Surrogate-model predictions

| compound | symmetry | system | method | migration barrier [eV] |
|---|---|---|---|---|
| TiC | Fm-3m | W migration by the vacancy mechanism, rock-salt, on Ti's site, paired with a vacancy of Ti | ML-predicted r2SCAN | 5.57 |
| beryllium monoxide (BeO) | #186 | interstitial palladium (Pd_i) diffusion, wurtzite, charge state +2 | ML-predicted r2SCAN | 1.34 |
| hafnium(IV) silicate (HfSiO4) | #141 | interstitial bismuth (Bi_i) diffusion, zircon-type, charge state +1 | ML-r2SCAN | 0.48 |
| GaN | P63mc | H migration by the interstitial mechanism, wurtzite, charge -1 | estimated r2SCAN | 1.34 |